compound; symmetry; functional; work function [eV]
(110) orthorhombic LaRh2As surface; Pnma; ML-r2SCAN+rVV10; 3.67
(20-21) trigonal CuOs5In6 surface; P-3m1; ML-r²SCAN; 4.51
(110) monoclinic Mo5Al surface; C2/m; ML-r²SCAN; 4.30
(102) tetragonal Ag3SbTe4 surface; I-42m; ML-GGA-PBEsol; 5.14